A fitted model's guesses for materials that may not exist.

crystal	symmetry	method	result
orthorhombic CuYZrS4	Imma	ML-HSE06	electronic permittivity 7.64
orthorhombic TiRu2O6	Pbcn	ML-r2SCAN	electronic permittivity 13.9
monoclinic KAgZn2Cl6	C2/c	ML-r²SCAN and r²SCAN+rVV10	electronic permittivity 2.94
tetragonal ordered In0.5Al0.5Se	I-42d	ML-r2SCAN	electronic permittivity by r2SCAN 7.93